Within ML-r2SCAN+U, Ba4Fe3Th10 (I4/mmm, no. 139) is found to have a volume of 34.2 Å³/atom.

WO2Cl2 (Cc) was studied in ML-r2SCAN+rVV10, where its volume equals 20.3 Å³/atom.

Within ML-r²SCAN, Al6Ni5O14 (Cmmm, no. 65) is found to have a volume of 9.12 Å³/atom.

Within ML-r2SCAN+U+rVV10, O8Sr3Ti2V (P-3m1, no. 164) is found to have a volume of 14.1 Å³/atom.